| compound | method | remark | W_sep [J m⁻²] |
|---|---|---|---|
| cubic CaO (100) with a marcasite-type NiSb₂ (101) overlayer | ML-r2SCAN+rVV10 | this method failed a lab check | 0.51 |
| tetragonal TaGe₂ (110) with a D03-ordered Fe₃Al (111) overlayer | ML-r2SCAN+rVV10 | this method failed a lab check | 4.01 |
| P63/mmc Zr(0001) on Fm-3m NiO(100) | ML-r2SCAN+rVV10 | this method failed a lab check | 3.43 |
| rhombohedral ZnGeO₃ (0001) with a trigonal CaMg₂N₂ (0001) overlayer | ML-r2SCAN+rVV10 | this method failed a lab check | 1.54 |
| orthorhombic NaAlF₄ (010) with a hexagonal MgB₂ (0001) overlayer | ML-r2SCAN+rVV10 | this method failed a lab check | 0.30 |
| hexagonal MgTe (101̄0) with a hexagonal InGaO₃ (0001) overlayer, fit 2 | ML-r2SCAN+rVV10 | this method failed a lab check | 1.10 |
| tetragonal CdGeAs₂ (100) with an orthorhombic SrHfO₃ (010) overlayer | ML-r2SCAN+rVV10 | this method failed a lab check | 0.92 |
| cubic InP (100) with a cubic YMg (110) overlayer | ML-r2SCAN+rVV10 | this method failed a lab check | 2.54 |